# Approximate values from a learned model (not first-principles results)

We ran ML-r2SCAN meta-GGA on monoclinic FeSbSe [P2_1/c, #14] and found that its intensity of the strongest infrared line is 659 km/mol.
We ran ML-r2SCAN meta-GGA on rhombohedral Lu2Ag2TeS3 [R3, #146] and found that its intensity of the strongest infrared line is 1013 km/mol.
When monoclinic SnKCs3O4 [Cc, #9] is calculated with ML-r2SCAN meta-GGA, the intensity of the strongest infrared line is 534 km/mol.
When orthorhombic FeB2S4 [Imma, #74] is calculated with ML-r2SCAN+U and HSE06, the intensity of the strongest infrared line is 853 km/mol.